# Machine-learning estimates

ML-r2SCAN+U predicts that Ba3PbNiO6 (R-3c) (T/K = 300) has an isotopically pure lattice thermal conductivity of 3.6 W/m-K. ML-r2SCAN gives CuZn2O3 (P2/m) (T/K = 300) an isotopically pure lattice thermal conductivity of 14.9 W/m-K. ML-r2SCAN+U predicts that TeTaAsO6 (Pmm2) (T/K = 300) has an isotopically pure lattice thermal conductivity of 2.66 W/m-K. ML-r2SCAN predicts that Sn7TiO16 (P-1) (at 300 K) has an isotopically pure lattice thermal conductivity of 21.5 W/m-K. ML-r2SCAN predicts that AlSbO4 (aluminum antimonate) (Pbcn) (T/K = 300) has an isotopically pure lattice thermal conductivity of 23.8 W/m-K. ML-r2SCAN predicts that AgB3S5 (Pna2_1) (T/K = 300) has an isotopically pure lattice thermal conductivity of 1.48 W/m-K. ML-r2SCAN+U predicts that Rb2AlO3 (Cmce) (at 300 K) has an isotopically pure lattice thermal conductivity of 1.50 W/m-K. ML-r2SCAN+rVV10 predicts that Ba7CaGe8Au16S32 (P-1) (T/K = 300) has an isotopically pure lattice thermal conductivity of 0.61 W/m-K. ML-r2SCAN gives AsPO5 (P212121) (at 300 K) an isotopically pure lattice thermal conductivity of 9.8 W/m-K. ML-r2SCAN predicts that Li3LaAs2 (P6_3mc) (T/K = 300) has an isotopically pure lattice thermal conductivity of 2.82 W/m-K. ML-r2SCAN gives SbH8C3N2O3 (P2_1/c) an isotopically pure average lattice thermal conductivity at room temperature (r2SCAN, BTE) of 1.34 W/m-K. ML-r2SCAN gives CuCrSnSe4 (Imma) an isotopically pure average lattice thermal conductivity at room temperature (r2SCAN, BTE) of 6.1 W/m-K. ML-r2SCAN+rVV10 gives Ca2BeGeSiO7 (P2_1) (T/K = 300) an isotopically pure lattice thermal conductivity of 2.83 W/m-K. ML-r2SCAN gives AlGeP (R3m) (T/K = 300) an isotopically pure lattice thermal conductivity of 52 W/m-K. ML-r2SCAN gives Yb(SeO3)F (ytterbium selenite fluoride) (Pnma) (T/K = 300) an isotopically pure lattice thermal conductivity of 2.49 W/m-K. ML-r2SCAN gives Bi2MgThO6 (R3) (T/K = 300) an isotopically pure lattice thermal conductivity of 2.04 W/m-K. ML-r2SCAN predicts that Cs2NpTa3O12 (R-3m) (T/K = 300) has an isotopically pure lattice thermal conductivity of 2.22 W/m-K. ML-r2SCAN predicts that Ba4P2S (I-42d) (at 300 K) has an isotopically pure lattice thermal conductivity of 1.16 W/m-K. ML-r2SCAN predicts that InAl2Sb3 (R-3) (at 300 K) has an isotopically pure lattice thermal conductivity of 11.8 W/m-K. ML-r2SCAN predicts that CuF2 (copper(II) fluoride) (Pbcn) (T/K = 300) has an isotopically pure lattice thermal conductivity of 5.4 W/m-K. ML-r2SCAN gives Li2Be2O3 (C2/c) an isotopically pure average lattice thermal conductivity at room temperature (r2SCAN, BTE) of 15.6 W/m-K. ML-r2SCAN+rVV10 gives Ga2Te5 (digallium pentatelluride) (C2/m) (temperature: 300) an isotopically pure average lattice thermal conductivity at room temperature (r2SCAN, BTE) of 2.74 W/m-K. ML-r2SCAN+rVV10 gives MgCd2S3 (Cmc2_1) an isotopically pure average lattice thermal conductivity at room temperature (r2SCAN, BTE) of 6.3 W/m-K. ML-r2SCAN predicts that Mg2TeO5 (C2/c) has an isotopically pure average lattice thermal conductivity at room temperature (r2SCAN, BTE) of 10.4 W/m-K.